Surrogate-model predictions

diamond, Zr(i) carrying total charge +4 / estimated r2SCAN / migration barrier: 2.54 eV
GaN (space group P63mc), H(i)^-1, wurtzite / ML-r2SCAN / hopping barrier for long-range diffusion: 1.7 eV
La2O3, vacancy-mediated Cl_O (V_O partner) with charge +3, hexagonal / ML-r2SCAN / activation energy for migration: 1.43 eV
ZnO (space group P63mc), interstitially diffusing Cr with charge +2, wurtzite / ML-predicted r2SCAN / energy barrier for diffusion (excluding formation): 0.87 eV
BAs, interstitial Sb [+1], zinc-blende / surrogate r2SCAN / energy barrier for diffusion (excluding formation): 1.77 eV
garnet Y3Al5O12, I_int, q = +3 / ML-estimated r2SCAN / activation energy for migration: 1.54 eV
TaN (space group P-6m2), vacancy-mediated Cl_Ta (V_Ta partner), WC-type / estimated r2SCAN / kinetic barrier to long-range diffusion: 3.63 eV
LaAlO3 (space group R-3c), Si(i)^0, rhombohedral / ML-predicted HSE06 / kinetic barrier to long-range diffusion: 1.44 eV
MgO, substitutional Re on the Mg sublattice diffusing with a Mg vacancy [-2], rock-salt / ML-r2SCAN / migration enthalpy: 2.56 eV
SiC (space group P63mc), Mo on interstitial sites with charge +3, 4H / estimated r2SCAN / migration energy: 2.85 eV
bcc Mo, O_Mo-V_Mo pair / surrogate r2SCAN / migration barrier: 1.26 eV
Ge (space group Fd-3m), migration of interstitial W, diamond-cubic, charge +3 / estimated r2SCAN / migration barrier: 1.4 eV
zinc-blende ZnTe, Co(i), q = +1 / ML-HSE06 / kinetic barrier to long-range diffusion: 0.49 eV
litharge-type SnO, W interstitial carrying total charge +2 / ML-estimated r2SCAN / activation energy for migration: 1.26 eV
Ga2O3, Zn_i with charge 0, β-phase / estimated HSE06 / migration barrier: 0.44 eV
bixbyite Y2O3, Au_int carrying total charge +3 / ML-predicted HSE06 / migration barrier: 1.58 eV